Surrogate-model predictions

{"formula": "P63/mcm Hf5Si3(10-10) on Cc Cu2SiSe3(010)", "xc": "ML-predicted r2SCAN+rVV10", "remark": "this method failed a lab check: work of separation", "work of separation [J/m²]": 2.87}
{"formula": "film of V3Sn(100) on Ge4As2Te7(0001)", "xc": "ML-predicted r2SCAN+rVV10", "remark": "this method failed a lab check: work of separation", "work of separation [J/m²]": 2.21}
{"formula": "film of Nb3B2(100) on TaP(101)", "xc": "ML-predicted r2SCAN+rVV10", "work of separation [J/m²]": 4.78}
{"formula": "P4/mmm Ba2Nb5O9(001) on Pm-3m FeCo(110)", "xc": "ML-predicted r2SCAN+rVV10", "work of separation [J/m²]": 2.17}